{"formula": "Rh3PtH", "sg": "Pm-3m, #221", "xc": "ML-r2SCAN+D4", "formation energy [eV per atom]": 0.04}
{"formula": "NaGaSe2", "sg": "Cc, #9", "xc": "ML-DFT-r2SCAN", "formation energy [eV per atom]": -1.01}